## Sc2N (space group I41/amd)
ML-r2SCAN meta-GGA results
K0: 122 GPa

## amorphous SiO2/HfO2 with an oxide layer of Ga, at 10.9×10¹⁴ cations/cm²
ML-r2SCAN meta-GGA results
remark: a learned potential made the glass; this method failed a lab check; the HfO2 is largely crystalline
threshold-voltage change (ΔVTH): 0.134 V

## PbU2S5 (space group P21/c), Fe on U's site, in the growth that favours it most
ML-r2SCAN with HSE06 band edges results
remark: further charges may be stable
midgap formation energy: 1.36 eV

## Al0.875Ga0.125As0.0625Sb0.9375/Al0.375Ga0.625As0.5625Sb0.4375 interface, strained to GaSb (001)
ML-HSE06 with spin–orbit coupling results
remark: this method failed a lab check
CBM of Al0.375Ga0.625As0.5625Sb0.4375 relative to Al0.875Ga0.125As0.0625Sb0.9375: -0.59 eV

## a-Sn21Ge12Te28Se39
ML-r2SCAN+rVV10 results
remark: a learned potential made the glass
mass density (ρ): 5.26 g/cm^3

## SmOBr (samarium oxide bromide) (space group P4/nmm), for T = 300 K
ML-r2SCAN meta-GGA results
lattice thermal conductivity without isotope scattering: 6.0 W/m·K

## (110) CaTe2Sn3 surface (space group C2/m)
ML-r2SCAN meta-GGA results
HCOO adsorption energy (r2SCAN): -1.89 eV

## Pd3P2S8 (palladium thiophosphate) (space group P-3m1), fluorine substituting for sulfur
ML-HSE06 hybrid DFT results
remark: further charges may be stable
acceptor ionization energy (0/-): 2.13 eV

## Zr3Y4N8 (space group P4132), nitrogen-on-yttrium antisite
ML-HSE06 hybrid DFT results
remark: further charges may be stable
(+/0) CTL above the VBM: 0.87 eV

## Ge3MoN4 (space group Pmc21)
ML-r2SCAN+rVV10 results
K0: 96 GPa

## Na3K3N2O8 (space group Pbcn)
ML-r2SCAN meta-GGA results
CBM effective mass: 0.61 m_e

## Ga3TaPr2 (space group R-3m)
ML-r2SCAN meta-GGA results
unscreened plasma frequency: 3.36 eV

## a-Ge13Te44Se43
ML-r2SCAN with HSE06's shift results
remark: a learned potential made the glass; this method failed a lab check
estimated Tauc bandgap Eg: 0.90 eV

## MgGeTe3 (space group R-3), magnesium diffusing interstitially, ion charge: 2, path: the easiest
ML-HSE06 on a learned potential's paths results
migration energy ΔEm: 0.79 eV

## (0001) ZnZr surface (space group P-6m2)
ML-DFT-LDA results
electron work function: 4.29 eV

## Co93B7 metallic glass
ML-r2SCAN meta-GGA results
remark: a learned potential made the glass
mass density (ρ): 8.72 g/cm^3

## Ga0.1875In0.8125As/Al0.75In0.25Sb interface, strained to AlAs0.77Sb0.23 (110)
ML-HSE06 with spin–orbit coupling results
remark: this method failed a lab check
VBM of In0.8125Ga0.1875As relative to In0.25Al0.75Sb: -0.60 eV

## Fm-3m YSe(100) on P63/mmc Tb(10-10)
ML-r2SCAN+rVV10 results
remark: this method failed a lab check
work of separation (WoS): 1.43 J/m²

## a-Si41H25N24C10 (ρ = 2.526 g/cm³)
ML-r2SCAN meta-GGA results
remark: a learned potential made the glass
εs: 9.2

## Gd14H24C7O11 (space group C2/m)
ML-G0W0 with spin-orbit coupling results
estimated energy gap: 3.53 eV

## Ga0.9375In0.0625As/Cd0.625Zn0.375S interface, strained to Ge (110)
ML-HSE06 with spin–orbit coupling results
remark: this method failed a lab check
CBM of Zn0.375Cd0.625S relative to In0.0625Ga0.9375As: -0.28 eV

## Zn0.3125Mg0.6875S0.0625Te0.9375/Cd0.25Mg0.75Se0.25Te0.75 interface, strained to Cd0.1875Mg0.8125Te (001)
ML-HSE06 with spin–orbit coupling results
remark: this method failed a lab check
VBM of Zn0.3125Mg0.6875S0.0625Te0.9375 relative to Cd0.25Mg0.75Se0.25Te0.75: 0.15 eV

## Ba5HgGe3Au6Se11S3 (space group P3m1)
ML-HSE06 hybrid DFT results
high-frequency dielectric constant: 6.44

## (101) Zn6Ba surface (space group P4/nbm)
ML-r2SCAN meta-GGA results
electron work function: 3.17 eV